Rough figures, taken from calculations and perturbed at random.

The approximate r2SCAN (VASP, on a learned potential's structure, cutoff ev: 450, mesh ang: 32, semicore: True) prediction for the grain boundary segregation energy per defect of the Σ5(310) boundary of molybdenum with both its expanded and its compressed atomic site left vacant is -3.33 eV.
What does approximate LDA (Quantum ESPRESSO, on a learned potential's structure) give for the grain boundary segregation energy per defect of a Σ5(310) grain boundary in molybdenum with sulfur atoms occupying interstices 1 and 3? about -2.5 eV.
Based on approximate r2SCAN, the grain boundary segregation energy per defect for the Cu Σ3(112) grain boundary with S substituted at the loose site is estimated at about -0.3 eV.
Estimated grain boundary segregation energy per defect for a Σ5(210) grain boundary in Cu with C in hole 1, in a 2-fold cell (approximate HSE06 (Ansatz, on a learned potential's structure, coarse mesh)): about -0.61 eV.
The approximate r2SCAN functional places the grain boundary segregation energy per defect for a Σ5(210) grain boundary in copper with oxygen atoms occupying interstices 1, 2 and 3 at -1.08 eV.
The approximate r2SCAN prediction for the grain boundary segregation energy per defect of a Σ5 twist (100) grain boundary in Cu with S in hole 2 and S in hole 3 and C for its roomy atom and its tight atom taken out is -0.3 eV.
At the approximate r2SCAN (Ansatz, on a learned potential's structure, grain ang: 15, mesh ang: 45, relaxed ang: 10) level, the grain boundary segregation energy per defect for a Σ5(210) grain boundary in iridium with sulfur segregated to interstitial site 1 is -2.14 eV.
Going by approximate r2SCAN (Ansatz, on a learned potential's structure, mesh ang: 32), the grain boundary segregation energy per defect for a Σ11(113) grain boundary in copper with sulfur replacing the host atom at the most spacious site should be 0.18 eV.
Evaluating the grain boundary segregation energy per defect for a Σ13(134) grain boundary in Cu with S in hole 1 with approximate LDA (VASP, on a learned potential's structure) gives about -0.8 eV.
The approximate LDA (Quantum ESPRESSO, on a learned potential's structure) result for the grain boundary segregation energy per defect of a Σ11(113) grain boundary in Ir with H in hole 1 and H in hole 2 and Si for its roomy atom and Si for its tight atom, in a 2-fold cell is about -0.18 eV.
What does approximate r2SCAN give for the grain boundary segregation energy per defect of the second variant of the Σ17(410) grain boundary in copper with carbon replacing the host atom at the crowded site? about -1.35 eV.
Estimated grain boundary segregation energy per defect for a (101̄5) grain boundary in ruthenium with carbon occupying interstitial position 1 (approximate r2SCAN): -1.4 eV.
Approximate r2SCAN (VASP, on a learned potential's structure, mesh ang: 32) puts the grain boundary segregation energy per defect for the 2× supercell of a Σ27(115) Cu GB with S_i in cavity 1 and S_Cu at the large-volume site at about -0.94 eV.
The short answer is that the approximate r2SCAN (Ansatz, on a learned potential's structure, coarse mesh) grain boundary segregation energy per defect for a Σ27(115) grain boundary in Rh with B in hole 1 is about -1.2 eV.
The approximate LDA (Quantum ESPRESSO, on a learned potential's structure) value of the grain boundary segregation energy per defect for a Σ11(113) grain boundary in Ir with substitutional S at the loose site in a 3-fold supercell is about -0.3 eV.
The approximate r2SCAN (Ansatz, on a learned potential's structure, mesh ang: 32) grain boundary segregation energy per defect for a Σ5(210) grain boundary in iridium with phosphorus segregated to interstitial site 1 is about -2.3 eV.
Evaluating the grain boundary segregation energy per defect for the Σ13(320) GB of W (one V_W each at the loosely and tightly packed sites) with approximate r2SCAN (Ansatz, on a learned potential's structure, mesh ang: 32) gives -2.05 eV.
Evaluating the grain boundary segregation energy per defect for the H-decorated Σ11(113) boundary in Co (interstitial position 1) with approximate r2SCAN (Ansatz) gives about -0.08 eV.
